| crystal | space group | case | theory | r²SCAN ΔE_ads(Cl) [eV] |
|---|---|---|---|---|
| Si3InN | Pm-3m | (211) surface | ML-DFT (r2SCAN) | -1.47 |